{"formula": "Sn₂PdBaSi (107) surface", "sg": "I4mm, no. 107", "xc": "ML-DFT (r2SCAN)", "work function [eV]": 3.59}
{"formula": "glassy Hf₀.₃₆Al₀.₂₉La₀.₂₂Zr₀.₁₃O₁.₇₄₅", "xc": "ML-r2SCAN+rVV10", "remark": "a learned potential made the glass", "Young modulus [GPa]": 123}